Approximate values: calculated results with some random noise added.

Result for the Mg–vacancy pair moving on the Ru sublattice in hcp Ru (P63/mmc), approximate r2SCAN level, diffusion activation energy: about 4.91 eV.
Q: What is the approximate r2SCAN diffusion activation energy for the Co–vacancy pair moving on the Ag sublattice in fcc Ag (Fm-3m)? A: about 1.66 eV.
According to approximate r2SCAN, the diffusion activation energy for the Re–vacancy pair moving on the Au sublattice in fcc Au (Fm-3m) equals about 1.42 eV.
The predicted diffusion activation energy for the Ta–vacancy pair moving on the Nb sublattice in bcc Nb (Im-3m), using approximate r2SCAN, is about 3.83 eV.
Applied to the Au–vacancy pair moving on the Al sublattice in fcc Al (Fm-3m), approximate r2SCAN gives the diffusion activation energy as 1.7 eV.
The approximate r2SCAN number for the diffusion activation energy of the Ta–vacancy pair moving on the Nb sublattice in bcc Nb (Im-3m) is 3.30 eV.
For the Zn–vacancy pair moving on the Ti sublattice in hcp Ti (P63/mmc), the diffusion activation energy expected from approximate r2SCAN is 3.10 eV.
What does approximate r2SCAN give for the diffusion activation energy of the vanadium–vacancy pair moving on the Ir sublattice in fcc Ir (Fm-3m)? 4.05 eV.
